At the ML-HSE06 with spin–orbit coupling level, an Al0.4375Ga0.5625As0.4375Sb0.5625/InP heterostructure, strained to InP (110) (remark: this method failed a lab check) shows a valence band offset ΔE_v (positive if lower in InP) of 0.73 eV.

At the ML-HSE06 with spin–orbit coupling level, a GaN/Zn0.875Cd0.125O heterostructure, strained to GaN (10−10) (remark: this method failed a lab check) shows a valence band offset ΔE_v (positive if lower in Cd0.125Zn0.875O) of -0.13 eV.